| Formula | Symmetry | Theory | E_vac − E_F [eV] |
|---|---|---|---|
| (001)-oriented CaNiCu surface | Imma | ML-r2SCAN | 3.0 |